Estimates, from a fitted model

Columns: ML-estimated static dielectric constant; ML-estimated bulk modulus [gigapascals]; ML-estimated optical dielectric constant; ML-estimated melting point [kelvins]; ML-estimated Vickers hardness [GPa]
Ba0.1Mg0.9S is 14, 65, 4.8, 1800, 2.62
Sr1.4Ba0.6InNbLa0.036O6.054 is 28, 147, 4.3, 2200, 8.1
Sr0.2Zn0.8O [P63mc] is 10, 113, 3.6, 1900, 5.2
CsTcO4 is 5.6, 16.9, 2.9, 820, 1.35
Sc2FeO4 is 14, 167, 4.0, 2200, 8.7
ErGaO3 is 13, 186, 3.7, 2100, 12.2
Mn6Er3Bi2Nb5O26 is 30, 135, 5.1, 1600, 6.8
Co1.01Ga1.99O4 is 10, 209, 3.8, 2100, 12.2
LaCo0.4Fe0.6O3 is 28, 156, 5.8, 2000, 8.5
NdRu2O4 is 16, 177, 7.8, 1800, 10.0
Pr4Bi3AsO13 is 26, 92, 4.5, 1600, 5.1
TbYb2BrO4 is 14, 93, 3.9, 2200, 6.5
Se2N2O11 is 6.3, 17.7, 2.8, 410, 1.26
La2MnZrO6 is 28, 144, 4.4, 2200, 7.0
Ba2ErPO6 is 17, 141, 3.6, 2100, 8.6
Ba5Ta3.41V0.59O15 is 28, 116, 4.3, 2000, 7.9
K2Mn2Co2SeO10 is 9, 59, 3.7, 1300, 5.2
Ca8Sb4H2O [I4/mmm] is 19, 45.7, 8, 1600, 3.34
CaTi0.5Zr0.5O3 is 90, 155, 4.8, 2400, 9.1
SrSb2F12 is 5.3, 23.9, 2.0, 650, 1.56
Ba0.601Eu0.4TiO2.87 [Pm-3m] is 190, 161, 6.2, 2000, 9.2
Ba2NiGe2O7 is 9, 89, 3.1, 1900, 5.1
Ba5VTa3O15 is 26, 111, 4.3, 2000, 7.7
CdTe0.96S0.04 is 10, 42.2, 7.1, 1300, 0.66